Properties predicted by machine learning for possibly hypothetical materials (not first-principles results)

According to ML-r²SCAN, Zr in Ti at 800 K has a Gibbs free energy of grain boundary segregation of -0.16 eV.

At the ML-r²SCAN level, Ga2Ca(11-20) surface [#194] shows a work function of 3.72 eV.

According to ML-r²SCAN, W5As3(100) surface [#140] has a work function of 4.34 eV.

According to ML-r2SCAN+rVV10, amorphous Ge75Hf25 oxide (remark: a learned potential made the glass) has a Young's modulus of elasticity of 65 GPa.

According to ML-r2SCAN+rVV10 with HSE06 band edges, orthorhombic SrHfO3(010) covered by cubic AlAs(110) has a valence band offset ΔE_v (positive if lower in SrHfO3) of 3.08 eV.

At the ML-r²SCAN level, the (100) surface of HeLu2Hf6Al4O21 [Fd-3m] (from the bulk band edges) shows an IP of 6.25 eV.

According to ML-r²SCAN, La2AgGaO5 [C2/m] has a hole effective mass m_h* of 2.55 m₀.

According to ML-r²SCAN, W2In2ZrO8 [#11] has an incompressibility of 79 GPa.

According to ML-r²SCAN, the (311) surface of Ba2EuNbO6 [Fm-3m] has a surface energy per unit area of 1.11 J m⁻².

According to ML-r2SCAN+rVV10, tetragonal SnO2(101) deposited on PbFCl-type BaHBr(001) (remark: this method failed a lab check) has a work of interfacial separation of 0.64 J m⁻².

According to ML-r²SCAN, ScIn2S4 [C2/m] has an incompressibility of 37.8 GPa.

According to ML-r²SCAN, IrBaO4 [#6] has a low-frequency dielectric constant of 22.9.

At the ML-r²SCAN level, MoTi5Mg4O16 [#1] shows an ε_∞ of 4.92.

According to ML-r²SCAN, amorphous Zn76Fe24 oxide (remark: a learned potential made the glass) has a total dielectric constant (electronic + ionic) of 13.1.

At the ML-r²SCAN level, Al4AuRh5 [#123] shows a shear modulus of 97 GPa.

At the ML-r2SCAN with HSE06 band edges level, PdAs2 on c-BN(001) (remark: this method failed a lab check) shows an electron barrier height of 3.28 eV.

According to ML-r2SCAN+rVV10 with HSE06 band edges, F incorporated on the Se sublattice in ordered W0.5Mo0.5Se2 [#38] (remark: further charges may be stable) has a (0/−1) defect level above the top of the valence band of 1.41 eV.

At the ML-r²SCAN level, Nb4C2SbAs [#187] shows an enthalpy of formation of -0.63 eV/atom.

At the ML-r²SCAN level, Ti2N2Te [#131] shows a shear modulus of 43.6 GPa.

At the ML-HSE06 + spin-orbit coupling level, the Hg0.625Cd0.375S0.125Te0.875/Hg0.6875Cd0.3125Se0.1875Te0.8125 heterojunction on CdSe0.1875Te0.8125(110) (remark: this method failed a lab check) shows a conduction band offset ΔE_c (positive if lower in Hg0.625Cd0.375S0.125Te0.875) of -0.10 eV.

According to ML-r²SCAN, Mg8Na12GeTe8Se4 [#2] has a low-frequency dielectric constant of 11.1.

According to ML-RPBE, the (112) surface of ZrNiRhGa2 [P4/nmm] has a RPBE adsorption energy of C of 2.26 eV.

At the ML-r2SCAN+rVV10 level, cubic LaZn(110) deposited on orthorhombic HfSi(110) (remark: this method failed a lab check) shows a work of interfacial separation of 2.41 J m⁻².

At the ML-r2SCAN+rVV10 level, TeRuWI2 [#2] (remark: without LO-TO splitting) shows a highest-frequency Γ mode without LO–TO splitting of 255 cm^-1.

At the ML-r2SCAN+U level, CuZnTe3O8 [#1] shows an incompressibility of 44.0 GPa.

According to ML-r2SCAN+rVV10, C2P4O4S4F4 [#13] has an incompressibility of 12.5 GPa.

According to ML-r2SCAN+U, Ir3Ca5O12 [#189] has a bare plasma frequency ω_pl of 0.94 eV.

At the ML-r2SCAN+rVV10 level, CuSi2BAs4(103) surface [#11] shows a surface energy per unit area of 0.89 J m⁻².

According to ML-r2SCAN+U, AgTa3Ca4O12 [#229] has an enthalpy of formation of -3.03 eV/atom.

According to ML-r²SCAN, DyPtIn [P-62m] has an enthalpy of formation of -1.13 eV/atom.

According to ML-r2SCAN with HSE06 band edges, diamond(001) contacted by PdGe (remark: this method failed a lab check) has an electron barrier height of 4.56 eV.

According to ML-r2SCAN+rVV10, La2BaSe4(011) surface [#63] has a surface energy per unit area of 0.62 J m⁻².